Predictions of a model fitted to DFT (not first-principles results)

* Os3CuCl4F24 (space group R-3, rhombohedral): ML-r²SCAN vibrational free energy at 298 K 13 meV per atom
* AlNiAu (space group F-43m, cubic): ML-r²SCAN vibrational free energy at 298 K -23 meV per atom
* BiB2O4Cl (space group P32, trigonal): ML-r²SCAN vibrational free energy at 298 K 71 meV per atom
* TiBa4As4 (space group P-43n, cubic): ML-r²SCAN+rVV10 vibrational free energy at 298 K -54 meV per atom
* TiBiO4 (space group P-1, triclinic): ML-r²SCAN vibrational free energy at 298 K 33 meV per atom
* MgBa3P2O9 (space group P-3m1, trigonal): ML-r²SCAN vibrational free energy at 298 K 46 meV per atom
* Ga3CrO6 (space group Amm2): ML-r²SCAN+U vibrational free energy at 298 K 54 meV per atom
* Be2P2S6 (space group C2/m, monoclinic): ML-r²SCAN+rVV10 vibrational free energy at 298 K 32 meV per atom
* K2TeO3 (potassium tellurite) (space group P-3, trigonal): ML-r²SCAN vibrational free energy at 298 K -6 meV per atom
* WBeZn2N4 (space group Pmn21, orthorhombic): ML-r²SCAN vibrational free energy at 298 K 56 meV per atom
* Y2P2S6 (space group R-3): ML-r²SCAN+rVV10 vibrational free energy at 298 K -2 meV per atom
* ReGdSi8O19 (space group P61, hexagonal): ML-r²SCAN vibrational free energy at 298 K 77 meV per atom
* BaLi2SnSe2S2 (space group C2): ML-r²SCAN+rVV10 vibrational free energy at 298 K -21 meV per atom
* Ga3Al3B2P8 (space group C2, monoclinic): ML-r²SCAN vibrational free energy at 298 K 34 meV per atom
* C8H16HgN6S2 (space group C2/c, monoclinic): ML-r²SCAN+rVV10 vibrational free energy at 298 K 186 meV per atom
* BiTbSrO4 (space group C2/m, monoclinic): ML-r²SCAN+rVV10 vibrational free energy at 298 K 6 meV per atom
* Ga4MgO7 (space group C2/c, monoclinic): ML-r²SCAN vibrational free energy at 298 K 47 meV per atom
* LaBiAl2O6 (space group Imm2): ML-r²SCAN vibrational free energy at 298 K 41 meV per atom
* C5H4CuN3O (space group Pnma, orthorhombic): ML-r²SCAN+rVV10 vibrational free energy at 298 K 159 meV per atom
* CdZnSn2As4 (space group I-4): ML-r²SCAN vibrational free energy at 298 K -36 meV per atom
* NiMg2BAs3 (space group P63/mmc, hexagonal): ML-r²SCAN vibrational free energy at 298 K -1 meV per atom
* La2GeI2 (space group R-3m, rhombohedral): ML-r²SCAN+rVV10 vibrational free energy at 298 K -63 meV per atom
* SnTi4P2S (space group P-6m2, hexagonal): ML-r²SCAN vibrational free energy at 298 K 11 meV per atom
* TiAlCa2Si2O9F (space group P-1, triclinic): ML-r²SCAN vibrational free energy at 298 K 64 meV per atom
* K2MoO2S2 (potassium dithiomolybdate) (space group C2/c, monoclinic): ML-r²SCAN+rVV10 vibrational free energy at 298 K -4 meV per atom
* AuY (space group Cmcm, orthorhombic): ML-r²SCAN vibrational free energy at 298 K -60 meV per atom
* B7S10 (space group R32): ML-r²SCAN vibrational free energy at 298 K 56 meV per atom
* YTaO4 (yttrium tantalate) (space group Imma, orthorhombic): ML-r²SCAN vibrational free energy at 298 K 40 meV per atom
* pyrite rhenium dinitride: ML-r²SCAN vibrational free energy at 298 K 70 meV per atom
* Cs2Zn3S4 (space group Ibam): ML-r²SCAN vibrational free energy at 298 K -32 meV per atom
* ReV7Te3Se21 (space group R32, rhombohedral): ML-r²SCAN+rVV10 vibrational free energy at 298 K -26 meV per atom
* Ag2BeZrTe4 (space group P4/mmm): ML-r²SCAN+rVV10 vibrational free energy at 298 K -48 meV per atom